At the ML-RPBE level, LaCo₂Ga₅(110) in P4/mmm, #123 shows an adsorption energy of H by RPBE of -0.42 eV.
According to ML-r2SCAN+rVV10, a-H₂₂Hf₅₈S₂₀ (mass density 2.210 g cm⁻³) (remark: a learned potential made the glass) has a Young's modulus of 121 GPa.
At the ML-r2SCAN+rVV10 level, the interface between Pb(111) and antifluorite-type Na₂O(110) (remark: this method failed a lab check) shows a work of separation of 0.73 J/m².
At the ML-r²SCAN level, Li₇N₂I in R3m, #160 shows a hole mass of 5.0 m_e.
According to ML-r2SCAN+rVV10 with HSE06 band edges, the interface between Nb(110) and In₂O₃(011̄2) (corundum type) has an electron barrier of -0.65 eV.
At the ML-r2SCAN with HSE06 band edges level, the Al_Sn defect in ZnSn₂O₅ in Cmcm, #63 (in the growth regime where the defect forms most readily) (remark: further charges may be stable) shows a formation energy with Fermi level in mid gap of 1.49 eV.
According to ML-r2SCANh, Ba3Ce2O7 in I4/mmm (remark: without LO-TO splitting) has a highest zone-center phonon of 597 cm-1.
At the ML-r²SCAN level, RbCaAu₄ in P6/mmm, #191 shows a plasma frequency of 4.73 eV.
According to ML-r²SCAN, BaSiF6 in Fm-3m has an electron effective mass of 0.59 m_e.
According to ML-r²SCAN, CaGa₂SiN₄ in I4̄2m, #121 has an electronic permittivity by r2SCAN of 5.14.
At the ML-HSE level, K₃Tm₂Al₃As₆S₁₈ in C2/c, #15 shows a formation energy of -0.98 eV/atom.
According to ML-r²SCAN, Nb2InAl in P4/mmm has a formation energy of -0.21 eV/atom.
According to ML-r²SCAN, Zn₄NiAg₂Pt₃ in P4/mbm, #127 has a formation energy of -0.33 eV/atom.
According to ML-r2SCAN+rVV10 with HSE06 band edges, P42/mnm MnO2(100) on Fm-3m BaSe(100) has a valence offset (film less substrate) of -1.23 eV.
According to ML-r²SCAN, the V_O× defect in Nd₇ZnRu₈O₂₄ in Pm, #6 (O-rich conditions) has a formation energy of 4.06 eV.
According to ML-r²SCAN, CuHg₂AlS₄ in I4̄, #82 has a bulk modulus of 71 GPa.